Surrogate-model predictions

ML-predicted r2SCAN+rVV10 gives Pmmn Cu3Sn(001) on Fm-3m NiSi2(111) a work of separation per unit area of 1.6 J m⁻².
ML-predicted r2SCAN+rVV10 predicts that P63/mmc AuSn(0001) on R-3m B(10-11) (remark: this method failed a lab check: work of separation) has a work of separation per unit area of 2.7 J m⁻².